A fitted model's guesses (not simulated directly):

1. Ca<sub>3</sub>SiO (001) [Pnma]/Sb<sub>2</sub>Te<sub>2</sub>Se (0001) [R-3m] heterointerface: ML-r2SCAN+rVV10 with HSE06 band edges valence offset (film less substrate) 0.80 eV